Machine-learning estimates, not calculations

## monoclinic HfO2 [P21/c], Ag on Hf's site next to interstitial O
estimated hybrid DFT (HSE06) results
binding energy (positive if they attract) (Fermi level at mid-gap): -0.11 eV